Surrogate-model predictions

According to estimated r2SCAN+rVV10, bismuth ferrite (11-20) on a phosphorus (010) substrate has a work of separation of 0.38 J/m².

At the estimated r2SCAN+rVV10 level, I4/mmm SnF4(001) on Fm-3m NaI(100) shows a work of separation of 0.19 J/m².

At the estimated r2SCAN+rVV10 level, InGaSb2 (112) [zincblende (110)] on a tetragonal zirconia (100) substrate shows a work of separation of 0.73 J/m².

At the estimated r2SCAN+rVV10 level, gold (111) on a potassium telluride (111) substrate (remark: this method failed a lab check: work of separation) shows a work of separation of 0.51 J/m².

At the estimated r2SCAN+rVV10 level, Fm-3m ScN(100) on Pnnm CaCl2(010) shows a work of separation of 0.33 J/m².

According to estimated r2SCAN+rVV10, molybdenum disilicide (001) on an Ag2SiS3 (001) substrate (remark: this method failed a lab check: work of separation) has a work of separation of 1.15 J/m².

According to estimated r2SCAN+rVV10, zirconium (10-11) on a Pt3Si (11-1) substrate has a work of separation of 4.94 J/m².

According to estimated r2SCAN+rVV10, CZTS (100) on an iron disulfide (100) substrate has a work of separation of 0.94 J/m².

According to estimated r2SCAN+rVV10, AuSn (10-11) on an AgCd2GaS4 (100) substrate (remark: this method failed a lab check: work of separation) has a work of separation of 0.78 J/m².

According to estimated r2SCAN+rVV10, P-31m Ta2N(11-2-1) on Cmcm YGe(111) has a work of separation of 2.83 J/m².

At the estimated r2SCAN+rVV10 level, Gd2BiO2 (001) on a thallium chloride (100) substrate (remark: this method failed a lab check: work of separation) shows a work of separation of 0.96 J/m².

According to estimated r2SCAN+rVV10, FeAl6 (001) on a CdZnTe2 (100) [zincblende (110)] substrate (remark: this method failed a lab check: work of separation) has a work of separation of 1.09 J/m².

At the estimated r2SCAN+rVV10 level, Zr5Al3C (10-10) on a zirconium monogermanide (110) substrate shows a work of separation of 2.88 J/m².

According to estimated r2SCAN+rVV10, terbium monotelluride (100) on a sodium iodide (100) substrate (remark: this method failed a lab check: work of separation) has a work of separation of 0.6 J/m².

According to estimated r2SCAN+rVV10, Fm-3m VN(100) on Pm-3m NdZn(110) has a work of separation of 1.96 J/m².

At the estimated r2SCAN+rVV10 level, CsAgO (110) on a rubidium tetrachlorozincate (001) substrate shows a work of separation of 0.29 J/m².

At the estimated r2SCAN+rVV10 level, LaMg2 (111) on a Ca4P2O (001) substrate (remark: this method failed a lab check: work of separation) shows a work of separation of 0.88 J/m².

At the estimated r2SCAN+rVV10 level, Rb2Se3 (010) on a barium magnesium tungstate (100) substrate shows a work of separation of 0.79 J/m².

According to estimated r2SCAN+rVV10, W(110) on V2C(110) (ζ-Fe2N structure) (remark: this method has passed no lab check, and failed one on pairs that react) has a work of separation of 4.79 J/m².

At the estimated r2SCAN+rVV10 level, Fm-3m Na2O(111) on I4/mcm TlInSe2(110) shows a work of separation of 0.45 J/m².

At the estimated r2SCAN+rVV10 level, NbBO4 (100) on a LiRhO2 (0001) substrate shows a work of separation of 1.16 J/m².

At the estimated r2SCAN+rVV10 level, the dimolybdenum carbide (110) (ζ-Fe2N structure)–magnesium (0001) interface (remark: this method has passed no lab check, and failed one on pairs that react) shows a work of separation of 2.94 J/m².

According to estimated r2SCAN+rVV10, diniobium carbide (201) on a terbium arsenide (100) substrate has a work of separation of 2.32 J/m².

According to estimated r2SCAN+rVV10, zinc (0001) on a Mo3Ge (111) substrate has a work of separation of 3.22 J/m².